Surrogate-model predictions for possibly hypothetical materials (not calculations).

Sm(SeO4)(OH) in P21/c / ML-HSE06 / real part of the refractive index: 1.7
NaCa$_6$GdF$_{16}$ in P$\bar{1}$ / ML-r²SCAN / real part of the refractive index: 1.50
TlLuS2 in R-3m / ML-HSE06 / real part of the refractive index: 2.6
CaPb$_4$O$_8$ in P$\bar{1}$ / ML-HSE06 / real part of the refractive index: 2.3
Sr$_2$ZnS$_3$ in Pnma / ML-r2SCAN and r2SCAN+rVV10 / real part of the refractive index: 2.2
RbLa$_3$F$_{10}$ in Fm$\bar{3}$m / ML-HSE06 / real part of the refractive index: 1.52
Rb$_3$HClF in P2$_1$/m / ML-HSE06 / real part of the refractive index: 1.49
Zn2Sn2NP3 in C2 / ML-r2SCAN, of the electrons alone, at long wavelengths / real part of the refractive index: 3.3
LiFeSiO$_4$ in Pc / ML-HSE06 / real part of the refractive index: 1.7
Rb2Ga2Co2GeO8 in P-1 / ML-HSE06 / real part of the refractive index: 1.7
La$_3$Y$_3$Te$_2$Se$_3$S$_4$ in P321 / ML-r²SCAN / real part of the refractive index: 2.7
Sr$_2$GeS$_4$ in P2$_1$ / ML-r2SCANh, of the electrons alone, at long wavelengths / real part of the refractive index: 2.1
Li3TeS3Cl in P41212 / ML-r²SCAN / real part of the refractive index: 2.1
CrSbS in P2$_1$3 / ML-r²SCAN / real part of the refractive index: 4.1
Fe$_5$O$_6$ in C2/m / ML-HSE06 / real part of the refractive index: 2.5
BaYAgS$_3$ in C2/m / ML-HSE06 / real part of the refractive index: 2.4
Sr$_3$BiMnCrO$_8$ in Amm2 / ML-HSE06 / real part of the refractive index: 2.3
Ca2Mg3CdNiS7 in R-3m / ML-r2SCAN and r2SCAN+rVV10 / real part of the refractive index: 2.4
AlCrMo2O8 in P2/c / ML-HSE06 / real part of the refractive index: 2.4
CsTl$_4$GaAl$_4$Ge$_5$O$_{20}$ in P$\bar{4}$ / ML-HSE06, of the electrons alone, at long wavelengths / real part of the refractive index: 1.7
Zr2RuPtSb2 in I-42d / ML-HSE06 / real part of the refractive index: 3.9
LiZrAg$_2$IrS$_5$ in Pc / ML-r²SCAN / real part of the refractive index: 3.1
WAs$_2$Se$_2$ in P3m1 / ML-r2SCAN, of the electrons alone, at long wavelengths / real part of the refractive index: 3.4
ZnPbF$_6$ in R$\bar{3}$ / ML-HSE06 / real part of the refractive index: 1.56